PtV/a-HfO₂
functional: ML-r2SCAN
remark: a learned potential made the glass; this method failed a lab check
effective workfunction Φ_eff: 4.22 eV

TiAgZn in Pmmn
functional: ML-r2SCAN
shear modulus: 44.2 GPa

Pt₁₉Ni₂₃ in Cmmm
functional: ML-r2SCAN
formation energy per atom: -0.09 eV/atom

ScK₃S₃ in C2/m
functional: ML-r2SCAN+rVV10
estimated energy gap: 3.07 eV

amorphous Ti0.7Hf0.3O1.71N0.19 on GaN
functional: ML-r2SCAN with hybrid band edges
remark: a learned potential made the glass; this method failed a lab check
conduction band offset (barrier for electrons): 0.59 eV

amorphous Si₀.₆₂Li₀.₂₈Hf₀.₁O₁.₅₈
functional: ML-r2SCAN with HSE06's shift
remark: a learned potential made the glass; this method failed a lab check
estimated Tauc-plot optical bandgap: 6.47 eV

CuTa2O6 in P21/c, (010) surface, from the bulk band edges
functional: ML-HSE06
ionisation energy: 8.36 eV

Na₂SiP₂ in Ibam, Sr incorporated on the Na sublattice (SrNa)
functional: ML-r2SCAN with HSE06 band edges
remark: further charges may be stable
(0/−1) charge transition level above the VBM: 1.88 eV